{"formula": "CoPd4BiSb4", "sg": "Cmcm", "xc": "ML-r2SCAN meta-GGA", "Js [T]": 0.009}
{"formula": "Rb6Mn3Br14", "sg": "P3, trigonal", "xc": "ML-r²SCAN+U+rVV10", "Js [T]": 0.176}